Estimated by a model fitted to DFT

monoclinic Nb6C5(021) on top of hexagonal close-packed Os(10-10) / estimated r2SCAN+rVV10 / ideal work of separation (W_sep): 4.12 J m⁻²
orthorhombic Ta5B6(010) on top of hexagonal Sc5Si3(10-10) / estimated r2SCAN+rVV10 / ideal work of separation (W_sep): 4.18 J m⁻²
R-3m MgB9N(0001) on Pnma SnSe(100) / estimated r2SCAN+rVV10 / ideal work of separation (W_sep): 0.87 J m⁻²
Pm-3m NbIr3(100) on Pnma Ca2GeO4(100) / estimated r2SCAN+rVV10 (remark: this method failed a lab check: work of separation) / ideal work of separation (W_sep): 1.24 J m⁻²
Pnma LaYO3(100) on P4/nmm AgLaOS(102) / estimated r2SCAN+rVV10 / ideal work of separation (W_sep): 1.08 J m⁻²
tetragonal Pt3Ge(101) on top of cubic Tl2PtCl6(100) / estimated r2SCAN+rVV10 (remark: this method failed a lab check: work of separation) / ideal work of separation (W_sep): 0.59 J m⁻²
P21/c XeF3(11-1) on I4/mmm Ba2ZrO4(001) / estimated r2SCAN+rVV10 / ideal work of separation (W_sep): 0.95 J m⁻²
Ibam V6Si5(011) on P63/mmc Ti(10-10) / estimated r2SCAN+rVV10 / ideal work of separation (W_sep): 4.44 J m⁻²